Surrogate-model predictions

ZrSi(111) (FeB type) covered by Tl(0001) by ML-estimated r2SCAN+rVV10 (remark: this method has passed no lab check, and failed one on pairs that react) -> work of separation (WoS) 1.38 J/m^2
P4/mmm CoPt(001) on Fd-3m LuRh2(111) by ML-estimated r2SCAN+rVV10 -> work of interfacial separation 4.1 J/m^2
FeAl3Si2(110) [Pbcn] on a Mo(110) [Im-3m] substrate by ML-estimated r2SCAN+rVV10 -> work of interfacial separation 4.16 J/m^2
Tc(0001) [P63/mmc] on a TaSi2(0001) [P6422] substrate by ML-estimated r2SCAN+rVV10 -> work of interfacial separation 5.54 J/m^2